Estimates, from a fitted model

Table. ML-estimated linear coefficient of thermal expansion [ppm/K].
Co0.87OZn0.13 is 12.9
Mn5Te4Br2O12 (#2) is 14.3
OOsSn is 7.5
Hf0.9Ta0.1C is 7.3
KFeCuV2O8 is 9.4
dinickel germanide (Ni2Ge) (#225) is 14.9
Cu0.7Zn0.3S is 9.8
CoCu2 is 16.2
SiH11C6S is 30.6
CoRhTeO6 is 7.6
MgS2O7 is 18.9
Eu2Hf2Ta4O17 is 5.3
Ir0.9B0.1 is 6.6
Sr0.95Ca0.05 is 23.3
Fm-3m MoFe2Al is 10.0
Fe0.5Cu0.5CsO2 is 18.4
Y3TiAlHgO9 is 8.7
Nb3I7 (#64) is 22.6
Mo2TiGaC2 is 8.6
Na6Hf3Ge4O17 is 8.6
Cu3O is 14.3
NiMo2 is 8.2
SnS1.98Se0.02 is 11.3
Dy1.2Er0.8O3 is 8.2